## Ti4Ni4Ge7 [I4/mmm]
ML-r2SCAN results
cohesive energy: 4.79 eV/atom

## GaAg2LiF6 [P2_1/c, no. 14]
ML-r2SCAN results
cohesive energy: 3.83 eV/atom

## Ta4HfBa3O15 [P4/mbm, no. 127]
ML-r²SCAN+rVV10 results
cohesive energy: 7.29 eV/atom

## IrMg4La [Pmma, no. 51]
ML-r2SCAN results
cohesive energy: 3.28 eV/atom

## Ga3Ag7Ca2 [P2/m, no. 10]
ML-r2SCAN results
cohesive energy: 2.94 eV/atom

## Sr2Hg2N [R-3m]
ML-r²SCAN+rVV10 results
cohesive energy: 2.60 eV/atom

## La2AsHfO5N [Cmc2_1, no. 36]
ML-r2SCAN results
cohesive energy: 6.51 eV/atom

## RhCa3N3 [Cmcm, no. 63]
ML-r2SCAN results
cohesive energy: 4.51 eV/atom

## Sn8In15RuP8 [C2, no. 5]
ML-r²SCAN+rVV10 results
cohesive energy: 3.29 eV/atom

## C14H13AgClN5O4 [P21/m]
ML-r²SCAN+rVV10 results
cohesive energy: 4.79 eV/atom

## ZrSc2O5 [Cmcm, no. 63]
ML-r2SCAN results
cohesive energy: 7.31 eV/atom

## CoMnLaSi2 [P4/nmm, no. 129]
ML-r2SCAN results
cohesive energy: 4.88 eV/atom